These calculated values have been blurred a little, so none is exact

We ran approximate HSE06 on Zr_{Hf}–F_{O} in monoclinic HfO₂ [P2₁/c] and found that its trap level Et − Ev (0/−) is 6.15 eV.
We ran approximate HSE06 on Mg_{Al}–La_{Al} in α-Al₂O₃ [R3̄c] and found that its pairing energy (> 0 is attractive) for neutral pair from neutral constituents is 0.8 eV.